# ML estimates

When Ca2Mg4Mo4O19Th2 (R3c) is calculated with ML-r2SCAN+U, the zero-point energy (ZPE) is 66.0 meV atom⁻¹.
When Al2Os3Si2Tc4 (Fmmm) is calculated with ML-DFT (r2SCAN), the ρ0 × λ is 11.8 ×10⁻¹⁶ Ω m².
When AlAu2Ni5 (I4/mmm) is calculated with ML-r2SCAN+rVV10, the imaginary part of the dielectric constant due to interband transitions at 0.75 eV is 67.
When OSe2Sr3 (Cc) is calculated with ML-DFT (r2SCAN), the T_Debye is 231 K.